Tl$_6$SnMn$_2$ (space group Amm2)
functional: ML-r2SCAN+rVV10
N(E$_F$) including spin-orbit coupling: 0.445 per eV per atom

Li2Rh2US6 (space group C2/m, No. 12)
functional: ML-r2SCAN shifted to the HSE06 gap
birefringence (λ = 589 nm): 0.76

Cu$_2$BeSiTe$_2$Se$_2$ (space group Fmm2)
functional: ML-r2SCAN+rVV10
phonon free energy at 298 K: -18 meV/atom

Li$_4$Ca$_2$PuU$_2$O$_{12}$ (space group Cmcm)
functional: ML-r2SCAN meta-GGA
phonon cut-off frequency ν$_{max}$: 789 cm^-1